## Sr0.5Ca0.5ZrO3/LaScO3 on a (001) LaScO3 substrate
an ML model of a dielectric-dependent hybrid+SOC results
remark: this method failed a lab check
CBO (LaScO3 relative to Sr0.5Ca0.5ZrO3): 0.74 eV

## LaScO3/KTaO3 on a (001) SrTiO3 substrate
an ML model of a dielectric-dependent hybrid+SOC results
remark: this method failed a lab check
CBO (KTaO3 relative to LaScO3): -2.68 eV

## Ba0.5Ca0.5Sn0.75Ti0.25O3/La0.5Bi0.5ScO3 on a (001) Ba0.5Ca0.5Sn0.75Ti0.25O3 substrate
an ML model of a dielectric-dependent hybrid+SOC results
remark: this method failed a lab check
CBO (La0.5Bi0.5ScO3 relative to Ba0.5Ca0.5Sn0.75Ti0.25O3): 0.30 eV

## Ba0.5Sr0.5Hf0.25Ge0.75O3/KTa0.75Nb0.25O3 on a (001) CaTiO3 substrate
an ML model of a dielectric-dependent hybrid+SOC results
remark: this method failed a lab check
CBO (KTa0.75Nb0.25O3 relative to Ba0.5Sr0.5Hf0.25Ge0.75O3): -1.05 eV

## Ba0.5Pb0.5HfO3/BiScO3 on a (001) GdScO3 substrate
an ML model of a dielectric-dependent hybrid+SOC results
remark: this method failed a lab check
CBO (BiScO3 relative to Ba0.5Pb0.5HfO3): -0.13 eV

## β-(Al0.75Ga0.25)2O3/β-Ga2O3 on a (010) β-Ga2O3 substrate
an ML model of a dielectric-dependent hybrid+SOC results
remark: this method failed a lab check
CBO (β-Ga2O3 relative to β-Al1.5Ga0.5O3): -1.45 eV

## SrZr0.5Ti0.5O3/YIn0.5Lu0.5O3 on a (001) PrScO3 substrate
an ML model of a dielectric-dependent hybrid+SOC results
remark: this method failed a lab check
CBO (YIn0.5Lu0.5O3 relative to SrZr0.5Ti0.5O3): 1.60 eV

## BiScO3/PbHfO3 on Sr0.5Ca0.5HfO3(001)
an ML model of a dielectric-dependent hybrid+SOC results
remark: this method failed a lab check
CBO (PbHfO3 relative to BiScO3): -0.02 eV

## Ba0.5Ca0.5HfO3/BaSnO3 on a (001) SrSnO3 substrate
an ML model of a dielectric-dependent hybrid+SOC results
remark: this method failed a lab check
CBO (BaSnO3 relative to Ba0.5Ca0.5HfO3): -2.78 eV

## β-Al0.25In0.5Ga1.25O3/β-AlIn0.25Ga0.75O3 on a (010) β-Al0.25In0.25Ga1.5O3 substrate
an ML model of a dielectric-dependent hybrid+SOC results
remark: this method failed a lab check
CBO (β-AlIn0.25Ga0.75O3 relative to β-Al0.25In0.5Ga1.25O3): 0.88 eV

## NaNbO3/SrSn0.5Ti0.5O3 on a (001) BaTiO3 substrate
an ML model of a dielectric-dependent hybrid+SOC results
remark: this method failed a lab check
CBO (SrSn0.5Ti0.5O3 relative to NaNbO3): 1.58 eV

## β-Ga2O3/β-Al0.75In0.5Ga0.75O3 on a (001) β-Ga2O3 substrate
an ML model of a dielectric-dependent hybrid+SOC results
remark: this method failed a lab check
CBO (β-Al0.75In0.5Ga0.75O3 relative to β-Ga2O3): 0.06 eV